- SrLaCu4 (space group P6/mmm, No. 191): ML-r²SCAN predicted band gap 0.00 eV